# Output of a DFT surrogate for known or invented materials

* PdB (space group Pnma): ML-r2SCAN color coordinate L* 73.9